# Neural-network predictions for known or invented materials (not calculations)

CuV13Mo14O77 (space group P1), interstitial hydrogen atom | ML-r2SCAN with HSE06 band edges (remark: further charges may be stable) | transition level above valence band (+1/0) 1.9 eV
LiGa(NH2)4 (space group P21), lithium-site vacancy | ML-r2SCAN with HSE06 band edges (remark: further charges may be stable) | transition level above valence band (+1/0) 0.9 eV
ScN (space group Fm-3m), zirconium-on-nitrogen substitution | ML-DD-RSH-CAM (remark: further charges may be stable) | transition level above valence band (+1/0) 0.7 eV
Zn3(BO3)P (space group P63/mmc), oxygen on the phosphorus site | ML-HSE06 (remark: further charges may be stable) | transition level above valence band (+1/0) 1.9 eV
K3ScTe3 (space group C2/m), hydrogen-on-tellurium substitution | ML-HSE06 (remark: further charges may be stable) | transition level above valence band (+1/0) 1.5 eV
Mg3BeSe4 (space group P-43m), Al on Mg's site | ML-r2SCAN+rVV10 with HSE06 band edges (remark: further charges may be stable) | transition level above valence band (+1/0) 3.5 eV
olivine-type Ca2SiS4, lanthanum-on-calcium substitution | ML-HSE06 (remark: further charges may be stable) | transition level above valence band (+1/0) 3.5 eV
Ca5Ga2As6 (space group Pbam), As vacancy | ML-DD-RSH-CAM (remark: further charges may be stable) | transition level above valence band (+1/0) 0.4 eV
SrAg2SnS4 (space group I222), zinc-on-silver substitution | ML-HSE06 (remark: further charges may be stable) | transition level above valence band (+1/0) 0.9 eV
SrBi4S7 (space group Cm), S vacancy | ML-HSE06 (remark: further charges may be stable) | transition level above valence band (+1/0) 1.5 eV
HfS2 (space group P-3m1), Zr on Hf's site | ML-HSE06 (remark: further charges may be stable) | transition level above valence band (+1/0) 0.0 eV
Rb2MgBi2 (space group Cmc21), bismuth-site vacancy | ML-r2SCAN+rVV10 with HSE06 band edges (remark: further charges may be stable) | transition level above valence band (+1/0) 0.5 eV
C5H4O3N2 (space group Cmc21), interstitial nitrogen | ML-r2SCAN with HSE06 band edges (remark: further charges may be stable) | transition level above valence band (+1/0) 1.2 eV
InGa2Sb3 (space group Cc), promethium-on-indium substitution | ML-r2SCAN+rVV10 with HSE06 band edges (remark: further charges may be stable; 4f levels left out) | transition level above valence band (+1/0) 0.0 eV
InGaSb2 (space group P-4m2), antimony-site vacancy | ML-DD-RSH-CAM (remark: further charges may be stable) | transition level above valence band (+1/0) 0.4 eV
inverse spinel MgFe2O4 (space group P4122), magnesium-site vacancy | ML-r2SCAN with HSE06 band edges (remark: further charges may be stable) | transition level above valence band (+1/0) 1.1 eV
Ag2CdSnS4 (space group Pc), niobium-on-tin substitution | ML-r2SCAN+rVV10 with HSE06 band edges (remark: further charges may be stable) | transition level above valence band (+1/0) 1.4 eV
In2O3 (space group Pbcn), chlorine-on-oxygen substitution | ML-HSE06 (remark: further charges may be stable) | transition level above valence band (+1/0) 2.5 eV
HgGa4Sb4Te (space group R3m), Si on Ga's site | ML-r2SCAN+rVV10 with HSE06 band edges (remark: further charges may be stable) | transition level above valence band (+1/0) 0.5 eV
CaSc2O4 (space group Cmcm), zirconium-on-scandium substitution | ML-r2SCAN with HSE06 band edges (remark: further charges may be stable) | transition level above valence band (+1/0) 4.3 eV
Ga2AsP (space group P-4m2), arsenic on the gallium site | ML-HSE06 (remark: further charges may be stable) | transition level above valence band (+1/0) 0.9 eV
NiO (space group Pbcm), Fe on Ni's site | ML-r2SCAN+rVV10 with HSE06 band edges (remark: further charges may be stable) | transition level above valence band (+1/0) 2.3 eV
SrZr4(AsO4)6 (space group R-3), niobium-on-zirconium substitution | ML-DD-RSH-CAM (remark: further charges may be stable) | transition level above valence band (+1/0) 5.4 eV
AlAs (space group P63mc), interstitial hydrogen atom | ML-r2SCAN+rVV10 with HSE06 band edges (remark: further charges may be stable) | transition level above valence band (+1/0) 0.9 eV
AgCuAl2S4 (space group I-42m), barium-on-silver substitution | ML-r2SCAN with HSE06 band edges (remark: further charges may be stable) | transition level above valence band (+1/0) 2.5 eV
ZnInGaO4 (space group R3m), Sm on In's site | ML-r2SCAN with HSE06 band edges (remark: further charges may be stable; 4f levels left out) | transition level above valence band (+1/0) 0.4 eV
Ba2Zn2O2SeS (space group P3m1), C on O's site | ML-HSE06 (remark: further charges may be stable) | transition level above valence band (+1/0) 1.5 eV
C9H6N2O3 (space group P21/c), interstitial zinc atom | ML-r2SCAN with HSE06 band edges (remark: further charges may be stable) | transition level above valence band (+1/0) 1.6 eV
Pr2(HPO3)3·H2O (space group P21/c), zirconium-on-praseodymium substitution | ML-HSE06 (remark: further charges may be stable; 4f levels left out) | transition level above valence band (+1/0) 5.0 eV
Ca2AuAs (space group Fm-3m), interstitial arsenic | ML-r2SCAN+rVV10 with HSE06 band edges (remark: further charges may be stable) | transition level above valence band (+1/0) 0.2 eV
Cs2Cd2Hg2GeSe8 (space group Pna21), selenium on the mercury site | ML-HSE06 (remark: further charges may be stable) | transition level above valence band (+1/0) 0.5 eV
TiO2 (space group P42/mnm), hydrogen-on-oxygen substitution | ML-r2SCAN with HSE06 band edges (remark: further charges may be stable) | transition level above valence band (+1/0) 3.2 eV